Surrogate-model predictions

* bcc Ra(100)/cubic YPd$_{3}$(100) junction: estimated r2SCAN+rVV10 work of separation 2.19 J/m²
* tetragonal Ti$_{4}$O$_{5}$(101)/orthorhombic BiInO$_{3}$(010) junction: estimated r2SCAN+rVV10 (remark: this method failed a lab check: work of separation) work of separation 3.53 J/m²
* cubic Ir(111)/tetragonal TaTe$_{4}$(100) junction: estimated r2SCAN+rVV10 work of separation 1.5 J/m²
* La(001) on B-ended ReB2(0001) (rhenium diboride structure): estimated r2SCAN+rVV10 (remark: this method has passed no lab check, and failed one on pairs that react) work of separation 3.46 J/m²
* 4H-CdBr$_{2}$(0001) [4H polytype]/cubic InP(111)B junction: estimated r2SCAN+rVV10 work of separation 0.2 J/m²
* hexagonal NbB$_{2}$(11-20)/CrB-type TaB(010) junction: estimated r2SCAN+rVV10 work of separation 5.28 J/m²
* cubic SrTl(111)/CsCl-type ThTe(110) junction: estimated r2SCAN+rVV10 work of separation 1.24 J/m²
* cubic GaSb(111)A on top of rhombohedral RbLaS₂(0001): estimated r2SCAN+rVV10 work of separation 0.21 J/m²
* double perovskite Ca$_{3}$WO$_{6}$(001)/cubic RuS$_{2}$(100) junction: estimated r2SCAN+rVV10 work of separation 1.13 J/m²
* B2 TiRe(110)/hexagonal Hf$_{5}$Ge$_{3}$(10-10) junction: estimated r2SCAN+rVV10 work of separation 5.12 J/m²
* tetragonal MgF$_{2}$(110)/orthorhombic BaPbO$_{3}$(121) junction: estimated r2SCAN+rVV10 work of separation 0.8 J/m²
* tetragonal SnF$_{4}$(001)/rhombohedral Ba$_{2}$PCl(10-14) junction: estimated r2SCAN+rVV10 work of separation 0.63 J/m²